Predictions of a model fitted to DFT (not first-principles results):

- Y6Pa2B13Pb9C2 (Amm2): ML-r2SCAN G-modulus 43.3 GPa
- Ni16Si15Sb (No. 1): ML-r2SCAN G-modulus 82 GPa
- Gd2RuCd (Fm-3m): ML-r2SCAN G-modulus 27.4 GPa
- Cu4MnSe4 (No. 215): ML-r2SCAN G-modulus 22.1 GPa
- Pd6Cu2Ag (Fmmm): ML-r2SCAN G-modulus 48.5 GPa
- BaIrAuGa2 (No. 123): ML-PBEsol G-modulus 37.8 GPa
- Sr5Pb3F (No. 140): ML-r2SCAN G-modulus 20.2 GPa
- Ca2ZnMoO6 (No. 14): ML-r2SCAN G-modulus 68 GPa